Predictions of a model fitted to DFT

We ran ML-r2SCAN with HSE06's shift on amorphous Ba44Hf44Zr12 oxide (remark: a learned potential made the glass; this method failed a lab check) and found that its estimated Tauc gap is 5.24 eV.
We ran ML-r2SCAN with HSE06's shift on melt-quenched amorphous TiNbSrOx (Ti:Nb:Sr = 49:36:15) (remark: a learned potential made the glass; this method failed a lab check) and found that its estimated Tauc gap is 4.18 eV.